ML estimates for real and hypothetical materials (not simulated directly)

At the ML-r2SCAN with HSE06 band edges level, N_{O} in Co2O3 (Pbcn) (remark: further charges may be stable) shows a transition level above valence band (0/-1) of 1.9 eV.
At the ML-HSE06 level, O_{F} in ordered Ba0.25Sr0.75F2 (Pm-3m) (remark: further charges may be stable) shows a transition level above valence band (0/-1) of 4.5 eV.
According to ML-HSE06, H_{i} in Ge(TeO3)2 (P21/c) (remark: further charges may be stable) has a transition level above valence band (0/-1) of 4.1 eV.
At the ML-HSE06 level, Va_{O} in Sr2CuW5O16 (P21/c) (remark: further charges may be stable) shows a transition level above valence band (0/-1) of 1.2 eV.
According to ML-r2SCAN+rVV10 with HSE06 band edges, Mg_{Al} in K3Al2As3 (P21/m) (remark: further charges may be stable) has a transition level above valence band (0/-1) of 0.3 eV.
According to ML-r2SCAN with HSE06 band edges, Va_{O} in C7H3NO4Zn (Pna21) (remark: further charges may be stable) has a transition level above valence band (0/-1) of 4.1 eV.
At the ML-HSE06 level, O_{i} in AuSbO4 (C2/c) (remark: further charges may be stable) shows a transition level above valence band (0/-1) of 2.7 eV.
According to ML-r2SCAN with HSE06 band edges, N_{Te} in Ag6W3O8(TeO3)4 (C2/c) (remark: further charges may be stable) has a transition level above valence band (0/-1) of 1.2 eV.